These notes report only estimates from a machine-learned model of what the named methods would give, not calculations or measurements. Some random noise has been added.

Modelling an extra molybdenum atom between lattice sites at the plane of contact between iridium and silicon(111) (remark: an idealized interface) with ML-predicted r2SCAN, one finds that the interface segregation energy (lowest-energy interface site minus semiconductor bulk site) is -1.5 eV.
In this work, the segregation energy (best interface site versus semiconductor bulk, negative values favour pile-up) for the copper/silicon(110) interface with a substitutional zinc atom (remark: an idealized interface) at the ML-predicted r2SCAN level is -1.5 eV.
The value we adopt for the ML-predicted r2SCAN segregation energy (energy change on moving the dopant from inside the semiconductor to its most stable interface site) of interstitial nitrogen at an interface site in the a-Si₀.₉Ge₀.₁O₂/silicon(001) stack (remark: an idealized interface; a learned potential made the glass) is about -2.5 eV.
If ML-predicted r2SCAN is used for the TiAl₂/silicon(110) interface with tungsten at an interstitial site (remark: an idealized interface), the resulting segregation energy per dopant atom is -1.9 eV.
In this work, the segregation energy per atom (most stable interface position minus a position inside the semiconductor) for interstitial palladium placed at the Zr₅Ge₃ (Mn5Si3 type)-on-silicon(111) interface (remark: an idealized interface) at the ML-predicted r2SCAN level is -1.96 eV.
